# Surrogate-model predictions

Calculations on Ni2PSeTe7Ti4 (Pnma, No. 62) with ML-r²SCAN+rVV10 yield a reflectivity at the bottom of the spectral dip of 38.7 %.
Calculations on Ba3Ga2Si3 (Cmcm, No. 63) with ML-DFT-r2SCAN yield a reflectivity at the bottom of the spectral dip of 39.9 %.
Calculations on CoCu2Ge (P6_3/mmc, No. 194) with ML-DFT-r2SCAN yield a reflectivity at the bottom of the spectral dip of 46.0 %.
With ML-DFT-r2SCAN, we obtain for Rh2ScSn (I4/mmm, No. 139) a reflectivity at the bottom of the spectral dip of 40.5 %.
Calculations on InIr2Ni6P3Pd24 (P-3m1, No. 164) with ML-DFT-r2SCAN yield a reflectivity at the bottom of the spectral dip of 55.2 %.
Calculations on LaPdCu (P63/mmc) with ML-DFT-r2SCAN yield a reflectivity at the bottom of the spectral dip of 44.3 %.
Calculations on Ba2PdSi (Amm2) with ML-DFT-r2SCAN yield a reflectivity at the bottom of the spectral dip of 37.7 %.
With ML-DFT-r2SCAN, we obtain for BBi2Ni4 (P-1, No. 2) a reflectivity at the bottom of the spectral dip of 48.6 %.
Calculations on Sc2Mo6Cr (P-3m1) with ML-DFT-r2SCAN yield a reflectivity at the bottom of the spectral dip of 55.4 %.
Calculations on Ga23Y6 (Fm-3m, No. 225) with ML-DFT-r2SCAN yield a reflectivity at the bottom of the spectral dip of 64.8 %.
With ML-DFT-r2SCAN, we obtain for Mo3Ta (P4/mmm, No. 123) a reflectivity at the bottom of the spectral dip of 53.9 %.
With ML-DFT-r2SCAN, we obtain for IrGa2Al6 (P-62m) a reflectivity at the bottom of the spectral dip of 60.7 %.